crystal & symmetry & system & functional & remark & result \\
\hline
Li3 Nb1 O10 Y4 & Pm & - & ML-r2SCAN meta-GGA & - & hole mass 2.66 m_e \\
(0 1 1) As1 La1 O4 surface & P2$_{1}$/c & from the bulk band edges & ML-HSE06 hybrid DFT & - & ionization potential 8.56 eV \\
K2ThTiAs4 & P1 & temperature: 300 & ML-r2SCAN meta-GGA & - & mean lattice thermal conductivity with one isotope of each element at 300 K by the Boltzmann equation in r2SCAN 1.33 W/(m K) \\
HgSrO2 & C2/m & at 300 K & ML-r2SCAN meta-GGA & - & isotopically pure lattice thermal conductivity 9.4 W/(m K) \\
Ba3 Mo1 O9 Zr2 & C2/m & - & ML-r2SCAN+U & - & shear modulus 96 GPa \\
Co2 N2 Nb1 & C2/m & - & ML-r2SCAN, from the Fermi surface & - & mean plasma frequency 2.13 eV \\
tetragonal BaHI(001)/ferroelectric orthorhombic ZrO$_{2}$(100) heterojunction & - & - & ML-r2SCAN+rVV10 with HSE06 band edges & - & valence offset (film less substrate) 2.18 eV \\
Fm-3m Li2Se(110) on P-3m1 CaZn2P2(0001) & - & - & ML-r2SCAN+rVV10 & this method failed a lab check & work of separation 0.70 J/m² \\
(11-20) ordered In$_{0.75}$Al$_{0.25}$Zn surface & R-3m & - & ML-r2SCAN meta-GGA & - & surface energy 0.48 J/m² \\
ScTi4N5 & C2/m & (001) surface & ML-r2SCAN meta-GGA & - & surface energy 2.47 J/m² \\
C3 La1 Mo2 Y1 & Cm & - & ML-r2SCAN meta-GGA & - & mean linear thermal expansion at 300 K 5.9 ppm/K \\
a-Nb$_{0.8}$La$_{0.2}$O$_{2.4}$ on InP & - & - & ML-r2SCAN with hybrid band edges & a learned potential made the glass; this method failed a lab check & electron barrier 1.55 eV \\